# A fitted model's guesses for real and hypothetical materials (not simulated directly)

Compound & Functional & Remark & Electron injection barrier [eV] \\
\hline
MgF$_2$(110) covered by SiTe$_2$(0001) & ML-r2SCAN+rVV10 with HSE06 band edges & this method failed a lab check & 3.16 \\